Learned estimates of DFT results for possibly hypothetical materials (not simulated directly).

cubic Sn₂La₂O₇ (space group Fd3̄m, No. 227) by ML-r²SCAN (remark: without LO-TO splitting) → highest zone-center phonon 686 cm⁻¹
orthorhombic SrGeS₂ (space group Pmc2₁, No. 26) by ML-r²SCAN (remark: without LO-TO splitting) → highest zone-center phonon 362 cm⁻¹
rhombohedral CeNa₂Br₆ (space group R3̄, No. 148) by ML-r2SCAN+rVV10 (remark: without LO-TO splitting) → highest zone-center phonon 216 cm⁻¹
monoclinic MoRb₂KCl₆ (space group Pm, No. 6) by ML-r2SCAN+U+rVV10 (remark: without LO-TO splitting) → highest zone-center phonon 310 cm⁻¹
V2CoPt8 (space group C2/m) by ML-r²SCAN (remark: without LO-TO splitting) → highest zone-center phonon 242 cm⁻¹
triclinic Au₂BaTe₂S₆ (space group P1̄, No. 2) by ML-r2SCAN+rVV10 (remark: without LO-TO splitting) → highest zone-center phonon 384 cm⁻¹
tetragonal GaMnCoO₄ (space group P4₂/nmc, No. 137) by ML-r2SCAN+U (remark: without LO-TO splitting) → highest zone-center phonon 699 cm⁻¹
rhombohedral BeSe (space group R3̄m, No. 166) by ML-r2SCAN+rVV10 (remark: without LO-TO splitting) → highest zone-center phonon 626 cm⁻¹
Ge3VBa2S2 (space group Cmm2) by ML-r²SCAN (remark: without LO-TO splitting) → highest zone-center phonon 352 cm⁻¹
ZnAl2Cr3S8 (space group R3m) by ML-r²SCAN (remark: without LO-TO splitting) → highest zone-center phonon 426 cm⁻¹
tetragonal Sn₂Sr₃O₇ (space group I4/mmm, No. 139) by ML-r²SCAN (remark: without LO-TO splitting) → highest zone-center phonon 740 cm⁻¹
triclinic IrSn₁₁CaSr₆Se₃O₂₅ (space group P1̄, No. 2) by ML-r²SCAN (remark: without LO-TO splitting) → highest zone-center phonon 698 cm⁻¹
orthorhombic CaLa₃Se₂ (space group Immm, No. 71) by ML-r²SCAN (remark: without LO-TO splitting) → highest zone-center phonon 173 cm⁻¹
MgMnN2 (space group P2/m) by ML-r2SCAN+U (remark: without LO-TO splitting) → highest zone-center phonon 670 cm⁻¹
Aurivillius-phase Ta₂Bi₂BaO₉ (space group I4/mmm, No. 139) by ML-r2SCANh (remark: without LO-TO splitting) → highest zone-center phonon 858 cm⁻¹
cubic Ir₂₃Ti₆ (space group Fm3̄m, No. 225) by ML-r²SCAN (remark: without LO-TO splitting) → highest zone-center phonon 248 cm⁻¹
rhombohedral Fe₆Zn₃TiZr₂C₆ (space group R3, No. 146) by ML-r²SCAN (remark: without LO-TO splitting) → highest zone-center phonon 767 cm⁻¹
triclinic TiCaSi₂O₇ (space group P1̄, No. 2) by ML-r²SCAN (remark: without LO-TO splitting) → highest zone-center phonon 1069 cm⁻¹
rhombohedral IrCr₃O₆ (space group R3̄, No. 148) by ML-r²SCAN (remark: without LO-TO splitting) → highest zone-center phonon 698 cm⁻¹
rhombohedral SrClO₃ (space group R3m, No. 160) by ML-r²SCAN (remark: without LO-TO splitting) → highest zone-center phonon 896 cm⁻¹
AlHf4S8 (space group F-43m) by ML-r2SCAN+rVV10 (remark: without LO-TO splitting) → highest zone-center phonon 412 cm⁻¹
hexagonal MoSr (space group P6̄2m, No. 189) by ML-r2SCAN+rVV10 (remark: without LO-TO splitting) → highest zone-center phonon 257 cm⁻¹
tetragonal CuBa₂O₄ (space group I4/mmm, No. 139) by ML-r²SCAN (remark: without LO-TO splitting) → highest zone-center phonon 460 cm⁻¹
triclinic RuSr₃Ba₂F₁₄ (space group P1, No. 1) by ML-r²SCAN (remark: without LO-TO splitting) → highest zone-center phonon 546 cm⁻¹
tetragonal Al₁₂SeO (space group P4/mmm, No. 123) by ML-r2SCAN+rVV10 (remark: without LO-TO splitting) → highest zone-center phonon 492 cm⁻¹
monoclinic FeGeP₂O₈ (space group C2/m, No. 12) by ML-r²SCAN (remark: without LO-TO splitting) → highest zone-center phonon 1205 cm⁻¹
orthorhombic Ag₆GeO₄ (space group Pnma, No. 62) by ML-r2SCAN+U (remark: without LO-TO splitting) → highest zone-center phonon 690 cm⁻¹
tetragonal InCaN (space group P4₂/mmc, No. 131) by ML-r2SCAN+U (remark: without LO-TO splitting) → highest zone-center phonon 560 cm⁻¹
Cr5Re2Rh3F32 (space group C2/c) by ML-r2SCAN+U (remark: without LO-TO splitting) → highest zone-center phonon 701 cm⁻¹
rhombohedral Pu₃PbRb₃S₈ (space group R3̄m, No. 166) by ML-r2SCAN+rVV10 (remark: without LO-TO splitting) → highest zone-center phonon 273 cm⁻¹
rhombohedral Bi₃YO₆ (space group R3, No. 146) by ML-r2SCAN+U (remark: without LO-TO splitting) → highest zone-center phonon 580 cm⁻¹
orthorhombic Pd₂NiIn₅Sc₂ (space group Cmcm, No. 63) by ML-r²SCAN (remark: without LO-TO splitting) → highest zone-center phonon 227 cm⁻¹